Surrogate-model predictions

* HfZrO₄ [#7], pair made of an arsenic-for-hafnium substitution and an aluminum-for-hafnium substitution, ordered alloy phase: surrogate HSE06 (remark: shallow levels aren't counted) transition level above valence band (0/-2) 3.58 eV